Estimated by a model fitted to DFT

[surrogate r2SCAN+rVV10] FeB(210) (Pnma) covered by ScAl3(100) (Pm-3m): work of separation = 3.25 J/m²
[surrogate r2SCAN+rVV10] La(0001) (P6_3/mmc) covered by Hf2Te(100) (C2/m): work of separation = 1.94 J/m²